Machine-learning estimates, not calculations

The Cu_Hf-Si_Hf complex in monoclinic HfO2 was studied in ML-predicted HSE06 (remark: shallow levels aren't counted), where its -1/-2 level below the conduction band minimum equals 3.66 eV.

Within ML-HSE06, F on C's site next to Te on C's site in 4H-SiC (remark: shallow levels aren't counted) is found to have a ε(+2/+1) measured down from the conduction band edge of 1.24 eV.

Li on Al's site next to Sb on Al's site in alpha-Al2O3 was studied in ML-predicted HSE06 (remark: shallow levels aren't counted), where its ε(+1/0) measured down from the conduction band edge equals 7.39 eV.

Substitutional Hf on the In sublattice paired with Mg in place of one Ga atom in InGaZnO4 (P2/m) (an ordered alloy) was studied in surrogate HSE06 (remark: shallow levels aren't counted), where its +1/0 level below the conduction band minimum equals 2.84 eV.